Estimates for ideal, clean interfaces

ML-estimated r2SCAN+rVV10 run on film of Ni3Si(110) (Pm-3m) on CaIn2P2(0001) (P63/mmc) (remark: this method failed a lab check: work of separation) finished: work of separation = 3.08 J/m²
ML-estimated r2SCAN+rVV10 run on C2/m NbTe2(20-1) on Pm-3m Fe4N(111) finished: work of separation = 1.83 J/m²